Machine-learning estimates, not calculations

Task: estimate the ML-estimated r2SCAN+rVV10 result for a tetragonal MnPd(001)/rhombohedral RbPrSe2(10-14) stack (remark: this method failed a lab check: work of separation).
Answer: ideal work of separation (W_sep) 1.2 J/m^2

Q: What does ML-estimated r2SCAN+rVV10 give for a tetragonal Hf2Si(001)/tetragonal CaO2(001) stack (remark: this method failed a lab check: work of separation)?
A: The ideal work of separation (W_sep) is 9.5 J/m^2.